- In<sub>9</sub>Sb<sub>2</sub>P<sub>3</sub>Se<sub>12</sub>S<sub>6</sub> in P2<sub>1</sub>/c: ML-DFT-HSE06 predicted band-gap energy 1.81 eV
- Hf<sub>11</sub>GeAu<sub>2</sub>N<sub>3</sub> in Cmmm: ML-DFT-r2SCAN bare plasma frequency ω<sub>pl</sub> 2.63 eV
- a-(Al<sub>2</sub>O<sub>3</sub>)<sub>0.589</sub>(Lu<sub>2</sub>O<sub>3</sub>)<sub>0.28</sub>(ZrO<sub>2</sub>)<sub>0.131</sub>: ML-DFT-r2SCAN (remark: a learned potential made the glass) static dielectric constant ε<sub>0</sub> 11.4
- junction between In<sub>0.5625</sub>Al<sub>0.1875</sub>Ga<sub>0.25</sub>As<sub>0.8125</sub>P<sub>0.1875</sub> and InP on a (001) InP substrate: ML-HSE06 + SOC (remark: this method failed a lab check) VBO (In<sub>0.5625</sub>Al<sub>0.1875</sub>Ga<sub>0.25</sub>As<sub>0.8125</sub>P<sub>0.1875</sub> − InP) 0.29 eV
- Bi<sub>2</sub>RuO<sub>4</sub> (bismuth ruthenium oxide) in R-3m: ML-r2SCAN+rVV10 formation enthalpy -1.01 eV/atom
- Sb<sub>2</sub>S<sub>3</sub>(100) with a SrSb<sub>2</sub>O<sub>6</sub>(10-12) overlayer: ML-r2SCAN+rVV10 (remark: this method failed a lab check) work per unit area to separate the interface into two free surfaces 0.51 J m-2
- NaBaCdBi intermetallic in F-43m, Li<sub>Cd</sub> center: ML-DFT-HSE06 (remark: further charges may be stable) ε(0/-) − E<sub>v</sub> 0.00 eV
- R-3m CdCl2(0001) on Pnma LaScO3(100): ML-r2SCAN+rVV10 with HSE06 band edges VBO (CdCl<sub>2</sub> − LaScO<sub>3</sub>) -2.09 eV